These calculated values have been blurred a little, so none is exact.

We consider a CF/InSe heterobilayer (remark: this method failed a lab check: barrier for holes), for which the approximate r2SCAN+rVV10 with HSE06 band edges valence band offset ΔEv (positive if lower in CF) is 2.1 eV.
Going by approximate r2SCAN, the maximum E_saddle among steps that move the dopant for the Pd–vacancy pair moving on the Ti sublattice in rock-salt titanium nitride should be about 0.56 eV.
The predicted conduction band offset ΔEc (positive if lower in Mo0.25W0.75Se2) for a HfSSe/Mo0.25W0.75Se2 heterobilayer, using approximate r2SCAN+rVV10 with HSE06 band edges, is about -1.53 eV.
The short answer is that the approximate r2SCAN with hybrid band edges conduction-band offset ΔEc (B0.6Al0.4O1.5 relative to Si) for a-B0.6Al0.4O1.5 on top of Si (remark: a learned potential made the glass; this method failed its lab check) is about 2.36 eV.
The value we adopt for the approximate r2SCAN+rVV10 work of adhesion W_adh for rigid separation of monolayer ZrS2 supported on IrO2 (110) is about 0.23 J/m2.
Using approximate HSE06, we find that the binding energy Eb (neutral defects, positive means attraction) for the (Be_Ga + Zn_Ga) complex in gallium antimonide-I is about -0.2 eV.
This section concerns S on P's site next to a vacancy of P in zinc-blende GaP (F-43m) (remark: S_P–v_P can rearrange into a lower defect), whose metastable Ec − ε(+/2+) in approximate HSE06 is about 1.26 eV.
With approximate r2SCAN, the 3D migration barrier for B migration by the interstitial mechanism in InP (F-43m, zinc-blende, charge +3) (remark: The lowest form's or the saddle's largest moves, in the smaller cell and then in HSE06, add up to over 0.8 Å, so HSE06's value is less sure) is 1.09 eV.
Approximate r2SCAN predicts the partition energy in AlN relative to GaN for Sn in place of Al or Ga at the interface of AlN on GaN(0001) (2.85×10¹⁴ per cm²) to be about 0.45 eV.
When Mn_Al or Mn_Ga at the AlAs/GaAs(001) interface (1.56 x 10^14 cm^-2) is treated with approximate HSE06, the ΔE vs. main interface site (Ga site, GaAs atomic layer 4) is 0.0 eV.
Estimated migration energy barrier Em parallel to the (0 0 1) plane for interstitial Sn diffusion in wurtzite gallium nitride (charge state +4) (remark: In r2SCAN a form with the displaced host atom further from the guest, or the host further rearranged, lies up to 0.5 eV below the lowest compact form) (approximate HSE06): about 1.99 eV.
For the (Sr_Zr + Ti_Zr) complex in monoclinic zirconia, the lowest calculated energy vs. the NN pair (charge -2, separation 4.56 Å) at the approximate r2SCAN level of theory is about 0.6 eV.
When C migration by the vacancy mechanism in BN (P63/mmc, hexagonal, on N's site, paired with a vacancy of N, charge 0) is treated with approximate HSE06, the maximum E_saddle among steps that move the dopant is 5.36 eV.
In approximate HSE06, the binding energy Eb (neutral defects, positive means attraction) associated with the (Cd_In + Se_P) complex in ZB indium phosphide is about 1.68 eV.
For the (O_N + Si_Ga) complex in wurtzite gallium nitride, the approximate HSE06 binding energy Eb (neutral defects, positive means attraction) is about -1.13 eV.
